Estimates, from a fitted model

For each compound: ML-estimated enthalpy of formation from the elements [eV/atom]; ML-estimated Debye temperature [K]
HfN2: -1.31 560
Re₃Sb₇: 0.02 288
PrSi3V: -0.63 462
Fe3GeO: -0.54 370
TlGaSbP: -0.16 240
ReF4: -2.12 245
Br2CuIr: -0.30 159
BiPd3: -0.29 195